Machine-learning estimates, not calculations

We ran surrogate r2SCAN+rVV10 on a film of TiS3(001) on SrBiO3(010) and found that its work per unit area to separate the interface into two free surfaces is 0.5 J m-2.

When Fm-3m Al(110) on P63/mmc Os(10-10) is calculated with surrogate r2SCAN+rVV10, the work per unit area to separate the interface into two free surfaces is 4.1 J m-2.

When a film of LaH2(111) on AgScSe2(10-10) is calculated with surrogate r2SCAN+rVV10 (remark: this method failed a lab check: work of separation), the work per unit area to separate the interface into two free surfaces is 1.7 J m-2.

We ran surrogate r2SCAN+rVV10 on a film of CuS(0001) on Ta2C(10-10) and found that its work per unit area to separate the interface into two free surfaces is 4.9 J m-2.

We ran surrogate r2SCAN+rVV10 on a film of BaSrTi2O6(110) [perovskite (100)] on ZnSe(100) and found that its work per unit area to separate the interface into two free surfaces is 1.1 J m-2.

We ran surrogate r2SCAN+rVV10 on a film of NbP(001) on La2BiO2(103) and found that its work per unit area to separate the interface into two free surfaces is 2.4 J m-2.

We ran surrogate r2SCAN+rVV10 on a film of IrSi(101) on InBr(010) (remark: this method failed a lab check: work of separation) and found that its work per unit area to separate the interface into two free surfaces is 0.9 J m-2.

When a film of Hf5Ge3(10-10) on Si(110) is calculated with surrogate r2SCAN+rVV10 (remark: this method failed a lab check: work of separation), the work per unit area to separate the interface into two free surfaces is 3.6 J m-2.

When a film of V3S(101) on WTe2(001) is calculated with surrogate r2SCAN+rVV10, the work per unit area to separate the interface into two free surfaces is 1.2 J m-2.

When Pnma YScO3(001) on P212121 BaGeO3(001) is calculated with surrogate r2SCAN+rVV10, the work per unit area to separate the interface into two free surfaces is 1.4 J m-2.

When a film of RhSi(100) on Ba2ZnN2(001) is calculated with surrogate r2SCAN+rVV10 (remark: this method failed a lab check: work of separation), the work per unit area to separate the interface into two free surfaces is 1.2 J m-2.

We ran surrogate r2SCAN+rVV10 on P-4m2 Ga2AsP(001) [zincblende (100)] on F-43m GaAs(110) and found that its work per unit area to separate the interface into two free surfaces is 0.9 J m-2.

We ran surrogate r2SCAN+rVV10 on I41/amd WB(001) on Cmcm ZrSi2(021) and found that its work per unit area to separate the interface into two free surfaces is 3 J m-2.

We ran surrogate r2SCAN+rVV10 on a film of CaPdF6(01-12) on BaWO4(101) and found that its work per unit area to separate the interface into two free surfaces is 0.4 J m-2.

We ran surrogate r2SCAN+rVV10 on a film of LaPb3(111) on TaN(10-10) [P-6m2] and found that its work per unit area to separate the interface into two free surfaces is 1.2 J m-2.

When a film of NiB(010) on BaZnO2(01-12) is calculated with surrogate r2SCAN+rVV10 (remark: this method failed a lab check: work of separation), the work per unit area to separate the interface into two free surfaces is 1.2 J m-2.